melt-quenched amorphous (Al2O3)0.235(TiO2)0.395(HfO2)0.37 by ML-r2SCAN+rVV10 (remark: a learned potential made the glass) => density 5.6 g/cm³
Be2CuBS4 (I-42m), (110)-oriented surface by ML-r2SCAN+rVV10 => surface energy 0.7 J/m²
CaPb3I8 (R-3m) by ML-r2SCAN+rVV10 (remark: without LO-TO splitting) => highest zone-center phonon 163 cm⁻¹
TaSn2Zr4FeO16 (C2/m) by ML-PBEsol+U, on the structure from r2SCAN+U => electronic permittivity 5.6
Fm-3m NdS(100) on Pnnm FeAs2(101) by ML-r2SCAN+rVV10 (remark: this method failed a lab check) => work of separation 1.9 J/m²
interface between Sn(100) and VSi2(11−21) by ML-r2SCAN+rVV10 (remark: this method failed a lab check) => work of separation 1.6 J/m²
Zr6H8MnN10O2 (Aea2) by ML-HSE06 => predicted band gap 2.3 eV
Mn3SnSb (C2/m) by ML-r2SCAN => formation energy 0.0 eV per atom
C5H6AgClN4O6 (P-1) by ML-r2SCAN+rVV10 => hole mass 11 m_e
In0.375Al0.625P0.9375Sb0.0625/Ge on In0.125Ga0.875As(110) by ML-HSE06 + SOC (remark: this method failed a lab check) => electron barrier from the first layer into the second -0.2 eV
Rh3Ir2Sr2OF5 (Cm) by ML-r2SCAN => mean linear thermal expansion at 300 K 11 ppm/K
melt-quenched amorphous Al0.57Si0.22Zr0.21O0.986N0.486 by ML-r2SCAN+rVV10 (remark: a learned potential made the glass) => density 3.7 g/cm³
CaCdHf2O6 (R3), neutral O vacancy, O-rich by ML-r2SCAN+U => formation energy 5.5 eV
NbAl3Ca3Si2O14 (P321), chromium on the niobium site (Cr_Nb) by ML-r2SCAN with HSE06 band edges (remark: further charges may be stable) => transition level above valence band (0/-1) 2.4 eV
P-3m1 Ta2C(0001) on R-3m AgScO2(01-12) by ML-r2SCAN+rVV10 with HSE06 band edges (remark: this method failed a lab check) => electron barrier 1.0 eV
trigonal GeO2(10-10) grown on cubic GaN(100) by ML-r2SCAN+rVV10 with HSE06 band edges => valence offset (film less substrate) -1.9 eV
Rh5PdSc4 (P4/mmm), single Pd ↔ Sc site swap, charge: 0 by ML-r2SCAN => energy to exchange two nearby atoms 1.5 eV
P212121 Ag2GeO3(001) on Pnnm InS(100) by ML-r2SCAN+rVV10 (remark: this method failed a lab check) => work of separation 1.3 J/m²
melt-quenched amorphous Ge13Te41S46 (at.%) by ML-r2SCAN with HSE06's shift (remark: a learned potential made the glass; this method failed a lab check) => predicted Tauc gap 0.9 eV
film of FeAl3Si2(001) on TeO2(100) by ML-r2SCAN+rVV10 with HSE06 band edges (remark: this method failed a lab check) => electron barrier 1.5 eV
interface between TiN(001) and B-ended ReB2(0001) by ML-r2SCAN+rVV10 (remark: this method failed a lab check) => work of separation 1.8 J/m²
Tl3LaAc2Te6 (C2/m), at 300 K by ML-r2SCAN+rVV10 => isotopically pure lattice thermal conductivity 0.8 W/(m K)
PrFe(BN)6·4H2O (Cmcm) by ML-r2SCAN+rVV10 => hole mass 3.1 m_e
YScO3/BiGa0.5Y0.5O3 on LaAl0.75Lu0.25O3(001) by an ML model of a dielectric-dependent hybrid + SOC (remark: this method failed a lab check) => electron barrier from the first layer into the second -2.2 eV
Hf4Zr2Sn3C9 (Immm) by ML-r2SCAN => shear modulus 138 GPa
ZnTa4GeC2 (P-6m2) by ML-r2SCAN => plasma frequency 3.9 eV
ZrAs on top of SiGe(100) by ML-r2SCAN with HSE06 band edges (remark: this method failed a lab check) => electron barrier 0.5 eV
hexagonal BN(0001) grown on AlF3(0001) by ML-r2SCAN+rVV10 with HSE06 band edges => valence offset (film less substrate) 6.5 eV
HfO2/largely disordered In3Y interface, interfacial oxygen 4.5 nm⁻² by ML-r2SCAN (remark: a learned potential made the glass; this method failed a lab check) => effective work function 4.0 eV
Mg3Zn7Si5O20 (C2/m) by ML-r2SCAN+U => formation energy -2.6 eV per atom
Ag3Al3ThK6S2Cl20 (C2) by ML-r2SCAN+rVV10 => hole mass 6 m_e
RuCd2Cl6 (C2/m), aluminum interstitial defect (Al_i) by an ML model of the study of a defect (r2SCAN+rVV10, against HSE06's band edges) (remark: further charges may be stable) => defect's formation energy in mid-gap, under the growth that favours it 4.7 eV